Machine-learning estimates, not calculations

compound & theory & remark & interface separation energy [J/m2] \\
\hline
P-6m2 MoP(10-10)/P212121 Ag2SiO3(001) stack & ML-estimated r2SCAN+rVV10 & this method failed a lab check: work of separation & 1.7 \\
P-3m1 Sm2O2S(0001)/I-42d CdGeAs2(110) stack & ML-estimated r2SCAN+rVV10 & - & 0.7 \\
Pm-3m HfRu(100) on Pnma Co2Si(001) & ML-estimated r2SCAN+rVV10 & - & 4.7 \\
F-43m AlP(100)/R-3c AlF3(01-12) stack & ML-estimated r2SCAN+rVV10 & - & 0.6 \\
Pmmn Ag3Sn(100)/P21/c Ca3WO6(10-1) stack & ML-estimated r2SCAN+rVV10 & this method failed a lab check: work of separation & 0.8 \\
Fm-3m Pb(110)/Pm-3m FeRh(110) stack & ML-estimated r2SCAN+rVV10 & - & 2 \\
R-3m AgScO2(01-12)/P42/mnm MgSb2O6(100) stack & ML-estimated r2SCAN+rVV10 & - & 1 \\
P4/mmm MnIr(112)/R-3m Y2C(0001) stack & ML-estimated r2SCAN+rVV10 & - & 3.2 \\